Predictions of a model fitted to DFT for possibly hypothetical materials (not first-principles results)

La2Bi2GeS8 in Cmc21 by ML-DFT-r2SCAN => largest effective transverse piezoelectric coefficient of a clamped film 0.9 C/m²
SrTaRuO6 in P312, #149 by ML-r²SCAN and HSE06 => largest effective transverse piezoelectric coefficient of a clamped film 0.5 C/m²
Gd5Sc11O24 in P1, #1 by ML-r²SCAN and HSE06 => largest effective transverse piezoelectric coefficient of a clamped film 0.07 C/m²
Be3Hg3Se2S4 in C2, #5 by ML-r²SCAN+rVV10 and r²SCAN => largest effective transverse piezoelectric coefficient of a clamped film 0.4 C/m²
LiAlB2 in I-42d, #122 by ML-r²SCAN+rVV10 and r²SCAN => largest effective transverse piezoelectric coefficient of a clamped film 0.5 C/m²
Ta12WO33 in P31c, #159 by ML-DFT-r2SCAN => largest effective transverse piezoelectric coefficient of a clamped film 0.12 C/m²
Ag2GeSnSe4 in Pmn21, #31 by ML-DFT-r2SCAN => largest effective transverse piezoelectric coefficient of a clamped film 0.4 C/m²
Er3AgSiS7 in P63, #173 by ML-DFT-r2SCAN => largest effective transverse piezoelectric coefficient of a clamped film 1.2 C/m²
Ga2FeAs3 in I-4m2, #119 by ML-r²SCAN+rVV10 and r²SCAN => largest effective transverse piezoelectric coefficient of a clamped film 0.22 C/m²
Ag2MgSiS4 in I-42m by ML-DFT-r2SCAN => largest effective transverse piezoelectric coefficient of a clamped film 0.4 C/m²
LaGa3Sc4O12 in P-6m2, #187 by ML-DFT-r2SCAN => largest effective transverse piezoelectric coefficient of a clamped film 0.4 C/m²
Sr3Ho4O9 in R3, #146 by ML-DFT-r2SCAN => largest effective transverse piezoelectric coefficient of a clamped film 0.4 C/m²
K4BaY4V6O24 in R3c, #161 by ML-DFT-r2SCAN => largest effective transverse piezoelectric coefficient of a clamped film 0.20 C/m²
Cu2TaO3(PO4) in Cm, #8 by ML-r²SCAN and HSE06 => largest effective transverse piezoelectric coefficient of a clamped film 0.8 C/m²
Ca2ZnSb2 in Cmc21, #36 by ML-r²SCAN+rVV10 and r²SCAN => largest effective transverse piezoelectric coefficient of a clamped film 1.7 C/m²
CuCrAs2Se6 in C2 by ML-r²SCAN+rVV10 and PBEsol+U => largest effective transverse piezoelectric coefficient of a clamped film 0.31 C/m²